Properties predicted by machine learning for possibly hypothetical materials

1. ZnCa5Pt2 (Immm, orthorhombic): ML-r2SCAN plasma energy 3.19 eV